Learned estimates of DFT results for real and hypothetical materials (not simulated directly).

1. Rb3LiMgCl6 (R-3c): an ML model of an optimally tuned hybrid with spin-orbit coupling estimated bandgap energy 8.71 eV